Machine-learning estimates for possibly hypothetical materials.

[ML-DFT-r2SCAN] CsMgZnCl5 (space group C2/c): r2SCAN gap without the coupling = 5.14 eV
[ML-DFT-r2SCAN] FrGa5S8 (space group C2/m): r2SCAN gap without the coupling = 2.27 eV
[ML-DFT-r2SCAN] In2GaGe2H18Pb4 (space group P-1): r2SCAN gap without the coupling = 1.52 eV
[ML-DFT-r2SCAN] La2Au2S4Cl9 (space group C2/m): r2SCAN gap without the coupling = 0.91 eV
[ML-DFT-r2SCAN] C21H14B4 (space group P-1): r2SCAN gap without the coupling = 2.82 eV
[ML-DFT-r2SCAN] SrCaO2F2 (space group P-3m1): r2SCAN gap without the coupling = 3.82 eV
[ML-DFT-r2SCAN] K3NbF8 (space group P63mc): r2SCAN gap without the coupling = 3.77 eV
[ML-DFT-r2SCAN] Li2Ti2Ge2O9 (space group P-3c1): r2SCAN gap without the coupling = 3.43 eV